Task: estimate the ML-DFT-HSE06 result for S on F's site in Hg3S2F2 (I213) (remark: further charges may be stable).
Answer: (0/+1) level relative to the valence band maximum 1.43 eV

Task: estimate the ML-DFT-HSE06 result for substitutional tungsten on the tantalum site in monoclinic Ba2TmTaO6 (P21/c) (remark: further charges may be stable; 4f levels left out).
Answer: (0/+1) level relative to the valence band maximum 3.76 eV

Q: What does ML-DFT-HSE06 give for antisite silver on the potassium sublattice in rhombohedral KNa2Ag3P2 (R-3m) (remark: further charges may be stable)?
A: The (0/+1) level relative to the valence band maximum is 0.01 eV.

Task: estimate the ML-r²SCAN+rVV10 with HSE06 band edges result for Nb on Sn's site in AgCuBeSnSe4 (I-4) (remark: further charges may be stable).
Answer: (0/+1) level relative to the valence band maximum 0.57 eV

Q: What does ML-r²SCAN with HSE06 band edges give for Al on Be's site in Be2C (Fm-3m) (remark: further charges may be stable)?
A: The (0/+1) level relative to the valence band maximum is 1.87 eV.

Q: What does ML-DD-RSH-CAM give for antisite arsenic on the indium sublattice in cubic InB3As4 (P-43m) (remark: further charges may be stable)?
A: The (0/+1) level relative to the valence band maximum is 0.85 eV.

Task: estimate the ML-DD-RSH-CAM result for an arsenic vacancy in tetragonal BeZnSn2As4 (I-42m) (remark: further charges may be stable).
Answer: (0/+1) level relative to the valence band maximum 0.30 eV

Q: What does ML-DFT-HSE06 give for antisite tellurium on the molybdenum sublattice in hexagonal molybdenum ditelluride (P63/mmc) (remark: further charges may be stable)?
A: The (0/+1) level relative to the valence band maximum is 0.35 eV.